Rough figures, taken from calculations and perturbed at random

According to approximate DFT-HSE06, Si on Al's site next to interstitial H in alpha-Al2O3 in R-3c has a binding energy Eb (energy cost of separating the pair) for Si_Al⁺¹ + Hᵢ⁻¹ -> (Si_Al-Hᵢ)⁰ of 0.7 eV.
According to approximate DFT-HSE06, C on O's site next to Ti on Zr's site in monoclinic ZrO2 in P21/c (remark: some electrons of C_O–Ti_Zr(-3) may be the host's own) has a binding energy Eb (energy cost of separating the pair) for C_O⁻² + Ti_Zr⁻¹ -> (C_O-Ti_Zr)⁻³ of -0.47 eV.